hexagonal LaCu₂(10-11) on hexagonal PbI₂(0001) [4H polytype] by ML-r2SCAN+rVV10 with HSE06 band edges (remark: this method failed a lab check) → electron barrier height -0.2 eV
tetragonal TaO₂(100) on cubic CsF(100) by ML-r2SCAN+rVV10 with HSE06 band edges (remark: this method failed a lab check) → electron barrier height 3.7 eV